C3H3N3O2 (P21/c)
functional: ML-DFT-r2SCAN
static k value: 4.42

Sr₂CaTe₃ (#164)
functional: ML-r²SCAN and r²SCAN+rVV10
static k value: 10.6

Ti₉SnO₂₀ (#160)
functional: ML-r²SCAN, with HSE06's ε∞
static k value: 53.6

Gd₃Th₃AlFeSe₁₃ (#15)
functional: ML-r²SCAN and HSE06
static k value: 20.3

Cu₃VSeS₃ (#160)
functional: ML-DFT-r2SCAN
static k value: 7.3

Ag₂CdI₄ (#111)
functional: ML-r²SCAN and r²SCAN+rVV10
static k value: 6.50

Rb₂Ti₄O₉ (#12)
functional: ML-DFT-HSE06
static k value: 18.6

AuGaSnTe₄ (#82)
functional: ML-r²SCAN and r²SCAN+rVV10
static k value: 16.9

ordered AgCd₀.₅Zn₁.₅GaS₄ (#1)
functional: ML-DFT-PBEsol
static k value: 9.2

SrSn(PO4)2 (P1)
functional: ML-DFT-r2SCAN
static k value: 8.6

Li₂BiSbS₄ (#166)
functional: ML-r²SCAN and r²SCAN+rVV10
static k value: 123

BaGa₂SiS₆ (#4)
functional: ML-DFT-r2SCAN
static k value: 10.7

Zr₂N₂O (#157)
functional: ML-r²SCANh
static k value: 29.3

SrZnTi₂O₆ (#146)
functional: ML-DFT-r2SCAN
static k value: 28.4

SrGaSnH (#156)
functional: ML-DFT-r2SCAN
static k value: 19.7

ordered Hg₀.₁₂₅Zn₀.₈₇₅O₂ (#148)
functional: ML-r²SCANh
static k value: 11.4

SrPtO₃ (#62)
functional: ML-DFT-r2SCAN
static k value: 18.3

Ca2Cs3AsO6 (C2/m)
functional: ML-DFT-r2SCAN
static k value: 14.6

ThTe₃ (#11)
functional: ML-r²SCAN+rVV10, with HSE06's ε∞
static k value: 12.9

ErVO₄ (#12)
functional: ML-DFT-r2SCAN
static k value: 11.7

beta-K2SO4-type Rb₂ZnBr₄
functional: ML-r²SCAN and r²SCAN+rVV10
static k value: 6.40

AlSb (#119)
functional: ML-r²SCANh
static k value: 11.0

CaCr₂O₄ (#62)
functional: ML-r²SCAN+U and HSE06
static k value: 10.8

IrSb(PO4)3 (P1)
functional: ML-r²SCAN and HSE06
static k value: 7.2